Rough figures, taken from calculations and perturbed at random.

Going by approximate r2SCAN (VASP, unrelaxed, k points: 3), the segregation energy relative to the bulk for P_Si at the a-Ti0.50(Si,Ge)0.50/Si0.5Ge0.5 contact (wide sample 4, layer 5, site 3, nearest neighbors: 4 Si) should be about -0.49 eV.
We consider In substituting for Si in atomic layer 2 of the interface between amorphous Ti0.33Si0.67 and Si (site 4, coordinated by 1 Ti and 4 Si, sample 1), for which the approximate r2SCAN (VASP, relaxed, spin orbit: False) segregation energy relative to the bulk is about -1.2 eV.
The approximate r2SCAN (VASP, relaxed, spin orbit: False) result for the segregation energy relative to the bulk of the indium impurity occupying silicon site 2 in plane 3, surrounded by 4 Si, at an amorphous Ti0.50Si0.50 contact on silicon (sample 17) is about -1.31 eV.
Note on Se for Si in plane 2 (site 2, with 2 Ti and 3 Si as neighbours) at a contact of amorphous Ti0.50Si0.50 on Si, sample 14: segregation energy relative to the bulk with approximate r2SCAN (VASP, relaxed, k points: 4) is about -1.5 eV.
The entry for the aluminum impurity occupying silicon site 3 in plane 3, surrounded by 4 Si, at an amorphous Ni0.50Si0.50 contact on silicon (sample 4) records the approximate HSE06 + SOC segregation energy relative to the bulk as -0.12 eV.
We report the approximate r2SCAN (VASP, unrelaxed, k points: 8) segregation energy relative to the bulk for Ga_Si at the a-Ti0.50(Si,Ge)0.50/Si0.5Ge0.5 contact (sample 14, plane 4, site 1, neighbours: 2 Ge, 2 Si) as -0.15 eV.
Note on Sb for Si in plane 5 (site 1, with 4 Si as neighbours) at a contact of amorphous Ti0.50Si0.50 on Si, sample 14: segregation energy relative to the bulk with approximate r2SCAN (Ansatz, unrelaxed, k points: 2, spin orbit: False) is 0.16 eV.
The approximate r2SCAN (Ansatz, unrelaxed) number for the segregation energy relative to the bulk of the C-doped a-Ti0.50(Si,Ge)0.50/Si0.5Ge0.5 contact stack (sample 10, dopant substituted for Ge at site 11 of the amorphous film, local environment of 6 Ti and 2 Si) is about -0.51 eV.
The entry for the Si0.5Ge0.5/amorphous Ti0.50(Si,Ge)0.50 contact (sample 16) with Ge replaced by P at site 4 of layer 1 (nearest neighbours: 2 Ti, 3 Ge) records the approximate r2SCAN (VASP, relaxed) segregation energy relative to the bulk as about -1.57 eV.
The value we adopt for the approximate HSE06 (VASP, unrelaxed, k points: 4) segregation energy relative to the bulk of the gallium impurity occupying silicon site 3 in plane 3, surrounded by 4 Si, at an amorphous Ni0.50Si0.50 contact on silicon (sample 4) is about -0.2 eV.
Modelling the antimony impurity occupying silicon site 3 in plane 3, surrounded by 4 Si, at an amorphous Ni0.50Si0.50 contact on silicon (sample 4) with approximate r2SCAN (Ansatz, on VASP's structure), one finds that the segregation energy relative to the bulk is -0.6 eV.
Based on approximate HSE06 + SOC, the segregation energy relative to the bulk for sample 17 of the Si/amorphous Ti0.50Si0.50 junction with Si replaced by P at site 7 of the film (neighbour shell of 7 Ti and 2 Si) is estimated at about -1.1 eV.
For the segregation energy relative to the bulk of Ga for Si in plane 3 (site 2, with 4 Si as neighbours) at a contact of amorphous Ti0.50Si0.50 on Si, sample 22, approximate r2SCAN (VASP, relaxed) yields -0.42 eV.
